Estimated by a model fitted to DFT

Ge interstitial, q = +4 in Y3Al5O12 (Ia-3d) (garnet) was studied in ML-estimated r2SCAN, where its diffusion barrier equals 1.47 eV.
Within ML-r2SCAN, vacancy-mediated P_Ti (V_Ti partner) in C54 TiSi2 is found to have a rate-limiting migration barrier of 3.64 eV.
Within ML-estimated r2SCAN, the interstitial Si atom in charge state 0 in WS2 (P63/mmc) (bulk 2H) is found to have a rate-limiting migration barrier of 0.83 eV.
Within estimated HSE06, Sn migration by the interstitial mechanism in ZnTe (F-43m) (zinc-blende, charge 0) is found to have an activation energy for migration of 0.68 eV.
Barium hopping via vacancies in HfO2 (Pca21) (polar orthorhombic, on Hf's site, paired with a vacancy of Hf, charge -6) was studied in ML-r2SCAN, where its long-range migration barrier equals 3.04 eV.
Within surrogate HSE06, cobalt migration by the interstitial mechanism in Ge (Fd-3m) (diamond-cubic, charge 0) is found to have a migration barrier of 0.14 eV.
Within estimated r2SCAN, As_i, q = 0 in ZnS (F-43m) (zinc-blende) is found to have a long-range migration barrier of 0.65 eV.
The 0 state of Ca_C with a neighbouring V_C in SiC (P63mc) (4H) was studied in ML-estimated HSE06, where its migration barrier equals 5.03 eV.
Interstitial P diffusion in SiO2 (P3221) (α-quartz, charge +3) was studied in ML-predicted r2SCAN, where its kinetic barrier to long-range diffusion equals 1.18 eV.
Within ML-estimated HSE06, the interstitial Ta atom carrying total charge +1 in Si2N2O (orthorhombic) is found to have a migration barrier of 0.9 eV.
Within ML-predicted r2SCAN, the Hf_Y-V_Y pair with charge -2 in bixbyite Y2O3 is found to have a kinetic barrier to long-range diffusion of 2.88 eV.
Within surrogate r2SCAN, the Se_N-V_N pair carrying total charge +2 in AlN (P63mc) (wurtzite) is found to have a long-range migration barrier of 4.73 eV.
Sb migration by the interstitial mechanism in ZrO2 (P42/nmc) (tetragonal, charge +3) was studied in ML-predicted r2SCAN, where its migration barrier equals 1.83 eV.
Nb on the Al site paired with a Al vacancy, q = -1 in zinc-blende AlAs was studied in ML-predicted r2SCAN, where its migration barrier equals 1.99 eV.
Within ML-estimated r2SCAN, the -2 state of vacancy-mediated Ag_Mg (V_Mg partner) in MgO (rock-salt) is found to have a diffusion barrier of 2.11 eV.
Within ML-predicted r2SCAN, the Sr_N–V_N complex in TaN (WC-type) is found to have a rate-limiting migration barrier of 4.42 eV.